Estimates for ideal, clean interfaces

Formula, Method, Remark, Work of separation [J/m²]
HfSiS(001) [P4/nmm] on a MnSb(10-10) [P6_3/mmc] substrate, ML-r2SCAN+rVV10, -, 0.32
Ti5Si3(0001) [P6_3/mcm] on a GaSe(0001) [P-6m2] substrate, ML-r2SCAN+rVV10, this method failed a lab check: work of separation, 1.2
Im-3m Mo(110) on I4/mmm Bi2O2Se(101), ML-r2SCAN+rVV10, this method failed a lab check: work of separation, 2.38
TaP(101) [I4_1md] on a La(100) [Fm-3m] substrate, ML-r2SCAN+rVV10, -, 3.38
Fm-3m Pb(111) on Pnma TiSi(110), ML-r2SCAN+rVV10, -, 1.45
Im-3m Li(100) on P4/mmm MnPt(001), ML-r2SCAN+rVV10, -, 2.79
Fm-3m Co(100) on P21/m HfS3(001), ML-r2SCAN+rVV10, this method failed a lab check: work of separation, 2.26
NbIr(110) [P4/mmm] on a ZrNi3(10-10) [P6_3/mmc] substrate, ML-r2SCAN+rVV10, -, 4.79
Pbcn Rh2O3(100) on Pna21 CdP2(100), ML-r2SCAN+rVV10, -, 1.82
V2MoO8(010) [Cmm2] on a RbTmS2(10-14) [R-3m] substrate, ML-r2SCAN+rVV10, -, 0.92
PtSi(100) [Pnma] on a PdAs2(100) [Pa-3] substrate, ML-r2SCAN+rVV10, -, 2.15
Dy(0001) [P6_3/mmc] on an YGe(010) [Cmcm] substrate, ML-r2SCAN+rVV10, -, 2.28
TaGe2(10-10) [P6_222] on a Nb3Pt(100) [Pm-3n] substrate, ML-r2SCAN+rVV10, -, 4.44
Ca(110) [Fm-3m] on a Zr3O(10-11) [R-3c] substrate, ML-r2SCAN+rVV10, -, 1.87
NbIr(101) [P4/mmm] on a MgAl2O4(111) [Fd-3m] substrate, ML-r2SCAN+rVV10, this method failed a lab check: work of separation, 3.05
Ta4AlC3(0001) [P6_3/mmc] on an Au(100) [Fm-3m] substrate, ML-r2SCAN+rVV10, -, 4.05